Approximate values from a learned model for possibly hypothetical materials:

ML-r²SCAN+rVV10 run on F-43m SiC(100) on I4/mmm K2HgO2(001) (remark: this method failed a lab check) finished: work of interfacial separation = 1.12 J/m^2
ML-r2SCAN run on trigonal K4Sr3As4P6Pt8 (P3_221), at 300 K finished: κL (isotopically pure) = 1.36 W/m-K
ML-r2SCAN run on tetragonal ZrNb4V (P4/mmm) finished: predicted band gap Eg = 0.00 eV
ML-r2SCAN run on Li2PTe3 (P-1) finished: bulk modulus = 15.6 GPa
ML-r²SCAN+rVV10 run on glassy Ge26Se34Te40 (remark: a learned potential made the glass) finished: modulus of elasticity = 17.4 GPa
ML-HSE06 run on glassy As13Si4Se70Te13 (remark: a learned potential made the glass) finished: predicted energy gap excluding band tails = 1.92 eV
ML-r2SCAN run on orthorhombic IrPSe (Pca2_1) finished: effective mass (holes) = 0.62 m₀
ML-r2SCAN run on Cd/SiGe(110) finished: areal energy density of the interface = 0.76 J/m^2
an ML model of a learned potential run on glassy La0.53Si0.47O1.262N0.315 finished: mass density = 4.90 g/cc
ML-r2SCAN run on monoclinic Sr2MgWO6 (P2_1/c), at 300 K finished: κL (isotopically pure) = 3.09 W/m-K
ML-r²SCAN+rVV10 run on Na2AgHg3I9 (Pnma) finished: formation energy per atom = -0.60 eV/atom
ML-PBEsol+U run on tetragonal Ga2Ni3SbF15 (I4mm) (remark: without LO-TO splitting) finished: highest Γ-point phonon frequency = 600 1/cm
ML-r2SCAN run on Y in Au at 600 K finished: Gibbs free energy of grain boundary segregation = -0.43 eV
an ML model of an optimally tuned hybrid with spin-orbit coupling run on monoclinic Zn3GaN3 (P2_1/c) finished: predicted band gap Eg = 1.53 eV
ML-HSE06 run on monoclinic Mg3As2Sn2 (C2/m) finished: predicted band gap Eg = 0.00 eV
ML-r2SCAN run on CaCO3 (P63/mmc), (10-11) surface, from the bulk band edges finished: valence band maximum below the vacuum level = 5.74 eV
ML-r²SCAN+U run on BiHf7Zr8O32 (Cmm2), at 300 K finished: κL (isotopically pure) = 4.0 W/m-K
ML-r²SCAN+rVV10 run on MgInGaS4 (P2/m) finished: shear modulus G = 24.0 GPa
ML-r²SCAN+rVV10 run on TmIn3(110)/Pd7Se2(10-1) interface (remark: this method failed a lab check) finished: work of interfacial separation = 3.03 J/m^2
ML-r2SCAN run on Ga5CuRe3Ru3 (P2/m) finished: bulk modulus = 224 GPa
ML-r²SCAN+rVV10 with HSE06 band edges run on Fm-3m Ag(100) on P41212 SiO2(100) (remark: this method failed a lab check) finished: n-SBH = 3.69 eV
ML-r²SCAN+rVV10 run on trigonal PbHgSe2 (P3m1), (11-20) surface plane finished: valence band maximum below the vacuum level = 5.17 eV
ML-r2SCAN run on Au3Cu on AlGaN2(0001) finished: areal energy density of the interface = 1.23 J/m^2
ML-r2SCAN run on hexagonal CsSrAsO4 (P6_3), (10-10) surface plane finished: specific surface energy = 0.55 J/m^2
ML-r²SCAN+rVV10 run on RbSmSe2(10-14)/Sc2O3(100) interface (remark: this method failed a lab check) finished: work of interfacial separation = 1.19 J/m^2
ML-HSE06 run on monoclinic C16H6O8Pb2 (C2/m) finished: high-frequency relative permittivity = 3.62
ML-HSE06+SOC run on Cd0.4375Mg0.5625S0.5Se0.5–Al0.4375In0.5625As heterointerface, coherently strained to (110)-oriented Cd0.625Mg0.375S (remark: this method failed a lab check) finished: ΔEc (In0.5625Al0.4375As relative to Cd0.4375Mg0.5625S0.5Se0.5) = 0.07 eV
an ML model of a learned potential run on glassy 53.6Al2O3–18.8Y2O3–21.4SiO2–6.3Sc2O3 (mol%) finished: mass density = 3.45 g/cc
ML-r2SCAN run on cubic HfMgPa2Hg2Pd2 (Fm-3m) finished: bulk modulus = 111 GPa
ML-r2SCAN run on SrTe (Fm-3m), (100) surface finished: valence band maximum below the vacuum level = 4.73 eV
ML-r2SCAN run on monoclinic SrB3O (P2_1/c), (0 1 0) surface plane finished: valence band maximum below the vacuum level = 3.29 eV
an ML model of an optimally tuned hybrid with spin-orbit coupling run on trigonal Y3NbV2O11 (P-3) finished: predicted band gap Eg = 2.36 eV